Learned estimates of DFT results for materials that may not exist

With ML-r²SCAN+rVV10, we obtain for rhombohedral BSe (R-3m, rhombohedral) a vibrational free energy (50 K) of 75.7 meV/atom.